Surrogate-model predictions for known or invented materials (not simulated directly):

Calculations on chalcopyrite MgGeSb2 with ML-r2SCAN meta-GGA yield an optical permittivity ε_opt of 13.